Properties predicted by machine learning for real and hypothetical materials:

With ML-r2SCAN, we obtain for PdZn on In2AsP(001) an interface energy of 0.85 J/m².
With ML-r2SCAN, we obtain for LaCu2 on ZnS(001) an interface energy of -1.78 J/m².